Estimated by a model fitted to DFT

baddeleyite-type HfO$_2$, Li$_{\mathrm{Hf}}$–Fe$_{\mathrm{Hf}}$ center by ML-DFT-HSE06 (remark: shallow levels aren't counted) => E$_c$ − ε(5−/4−) 1.54 eV